Formula & Symmetry & System & Method & Surface formation energy [J m-2] \\
\hline
monoclinic RhGeS(210) surface & P2$_1$/c & - & ML-r²SCAN & 1.23 \\
orthorhombic intermetallic Pd$_8$Au$_7$In$_3$(201) surface & Cmmm & - & ML-r2SCAN+rVV10 & 1.50 \\
monoclinic nickel palladium beryllium silicide (Ni$_2$Pd$_6$BeSi$_3$) & C2 & (210) face & ML-r²SCAN & 1.65 \\
rhombohedral GeAs$_2$Se$_4$(0001) surface & R$\bar{3}$m & - & ML-r2SCAN+D4 & 0.14 \\
Ca2(AsO4)Cl & P21/m & (100) surface & ML-r²SCAN & 0.52 \\
orthorhombic titanium germanide (Ti$_7$Ge) & P222 & (010) face & ML-r²SCAN & 1.94 \\
Ti2Pd3Zn & P4mm & (001) surface & ML-r²SCAN & 1.77 \\
cubic vanadium technetium arsenide (VTc$_2$As) & Fm$\bar{3}$m & (331) face & ML-r2SCAN+rVV10 & 2.51 \\
hexagonal ordered Ta$_2$Ga$_{0.5}$Al$_{0.5}$B(10$\bar{1}$2) surface & P$\bar{6}$m2 & - & ML-r²SCAN & 2.67 \\
orthorhombic holmium palladium sulfide (Ho$_4$PdS$_2$) & Cmcm & (130) face & ML-r2SCAN+rVV10 & 1.09 \\
tetragonal intermetallic IrZn$_8$(100) surface & I4/mmm & - & ML-PBEsol & 1.14 \\
tetragonal Ag$_2$HfSiO$_5$(110) surface & I4/mmm & - & ML-r2SCAN+D4 & 1.03 \\
orthorhombic barium gallium arsenide (Ba$_5$Ga$_2$As$_6$) & Pbam & (101) face & ML-r2SCAN+rVV10 & 0.68 \\
orthorhombic magnesium palladium silicide (MgPd$_2$Si) & Cmcm & (130) face & ML-PBEsol & 1.30 \\
cubic intermetallic FeRu$_3$(111) surface & Pm$\bar{3}$m & - & ML-r²SCAN & 2.37 \\
tetragonal hafnium nitride (Hf$_4$N$_5$) & I4/m & (310) face & ML-r²SCAN & 1.48 \\